Learned estimates of DFT results (not calculations).

With ML-r2SCAN+rVV10, we obtain for La8Th3Te4S (R-3m) a reflectance at 550 nm of 49.4 %. With ML-DFT (r2SCAN), we obtain for CdZrPtZn (#47) a reflectance at 550 nm of 49.5 %. Calculations on Mg5InAg2B2N3 (#123) with ML-DFT (r2SCAN) yield a reflectance at 550 nm of 45.1 %. Calculations on U3Pd7Se4 (#12) with ML-DFT (r2SCAN) yield a reflectance at 550 nm of 44.5 %.